Rough figures, taken from calculations and perturbed at random.

Within approximate DFT (r2SCAN), the migration barrier along [0 0 1] for diffusion of interstitial Ag in rutile TiO2 (+1 charge state) comes to 0.42 eV.
For reference, the approximate DFT (r2SCAN) barrier to long-range migration in three dimensions for C-vacancy-assisted migration of C-site Se in diamond-cubic C (neutral) (remark: r2SCAN's barrier changed by +0.40 eV from the smaller supercell to the larger, so it may not be converged in the cell's size; The program warned of excitonic_instability at the lowest form or on the highest hop, so an electronic state may not be the lowest; At the highest saddle the closed shell isn't the lowest electronic state) is about 8.53 eV.
The approximate DFT (r2SCAN) number for the E_m (along [1 0 1] and possibly other directions) of Ti migration by the vacancy mechanism in NiSi2 (Fm-3m, fluorite-type, on Ni's site, paired with a vacancy of Ni) (remark: In r2SCAN the search met a form with two or more host atoms on other elements' sites, 1.3 eV under the path's top; The r2SCAN search in 96 sites also met a path whose top is at only about 2.2 eV) is about 2.81 eV.
Applied to diffusion of interstitial Si in ZnTe (neutral), approximate DFT (r2SCAN) gives the barrier to long-range migration in three dimensions as about 0.22 eV.
Here the migration energy barrier E_m parallel to the (0 0 1) plane for diffusion of interstitial Mg in hexagonal BN (+2 charge state) is given by approximate DFT (r2SCAN) as 1.28 eV.
Within approximate DFT (r2SCAN), the migration barrier along [0 1 0] for diffusion of interstitial vanadium in ordered crystalline InGaZnO4 (+2 charge state, unpaired electrons: 3) (remark: In r2SCAN a form with the displaced host atom further from the guest, or the host further rearranged, lies up to 0.3 eV below the lowest compact form; At the lowest form or the saddle a carrier is only weakly bound, and spreads over much of the supercell) comes to about 0.81 eV.
Using approximate hybrid DFT (HSE06), we find that the barrier to long-range migration in three dimensions for S migration by the vacancy mechanism in AlAs (F-43m, zinc-blende, on As's site, paired with a vacancy of As, charge +2) (remark: The guest and the vacancy have formal charges of one sign, so they may repel, and be kept together only by the definition) is about 2.4 eV.
Result for O-vacancy-assisted migration of O-site Cl in hexagonal La2O3 (+1 charge state) (remark: If the spin changes on the way, to 2 unpaired electrons, the barrier in r2SCAN could be as low as 2.40 eV; If the spin changes on the way, to 2 unpaired electrons, the barrier in HSE06 could be as low as 2.57 eV), approximate hybrid DFT (HSE06) level, migration energy barrier E_m parallel to the (0 0 1) plane: 2.72 eV.
The entry for diffusion of interstitial P in θ-Al2O3 (-1 charge state) (remark: The lowest form's or the saddle's largest moves, in the smaller cell and then in HSE06, add up to over 0.8 Å, so HSE06's value is less sure) records the approximate hybrid DFT (HSE06) migration barrier along [0 1 0] as about 0.31 eV.
Estimated migration barrier along [0 0 1] for diffusion of interstitial Al in rutile TiO2 (+3 charge state) (approximate hybrid DFT (HSE06)): about 0.5 eV.
The approximate DFT (r2SCAN) functional places the migration energy barrier E_m parallel to the (0 0 1) plane for diffusion of interstitial Ca in bulk 2H-WS2 (+2 charge state) (remark: r2SCAN's barrier changed by -0.29 eV from the smaller supercell to the larger, so it may not be converged in the cell's size) at about 1.9 eV.
We consider Au migration by the vacancy mechanism in NiSi2 (Fm-3m, fluorite-type, on Ni's site, paired with a vacancy of Ni) (remark: In r2SCAN the search met a form with two or more host atoms on other elements' sites, 3.1 eV under the path's top), for which the approximate DFT (r2SCAN) barrier to long-range migration in three dimensions is 3.63 eV.
The table lists the approximate hybrid DFT (HSE06) migration barrier along [0 0 1] for diffusion of interstitial Cr in orthorhombic Si2N2O (+1 charge state, unpaired electrons: 5) as about 0.6 eV.
With exchange and correlation described by approximate DFT (r2SCAN), the migration barrier along [0 0 1] for W migration by the interstitial mechanism in HfO2 (Pca21, polar orthorhombic, charge +6) is 2.28 eV.
Result for diffusion of interstitial Ni in α-quartz GeO2 (+2 charge state, unpaired electrons: 2), approximate DFT (r2SCAN) level, migration barrier along [0 0 1]: 0.07 eV.
Density functional theory with approximate DFT (r2SCAN) puts the barrier to long-range migration in three dimensions for Si-vacancy-assisted migration of Si-site Sn in 3C-SiC (-1 charge state, unpaired electrons: 1) (remark: The final single points moved r2SCAN's barrier by -0.13 eV, so it depends on the k-points, or on which electronic state a run finds; At the lowest form or the saddle a carrier is only weakly bound, and spreads over much of the supercell) at 4.17 eV.
